Learned estimates of DFT results for real and hypothetical materials

Crystal  Space group  Theory  Remark  Result
In₀.₅Al₀.₅As–InP heterointerface, (001) orientation, at the in-plane lattice constant of GaSb  -  ML-HSE06 + spin-orbit coupling  this method failed a lab check  ΔEc (InP relative to In₀.₅Al₀.₅As) -0.2 eV
Na₂Ca₂NdYF₁₂  No. 143  ML-r2SCAN0  -  formation energy -3.9 eV/atom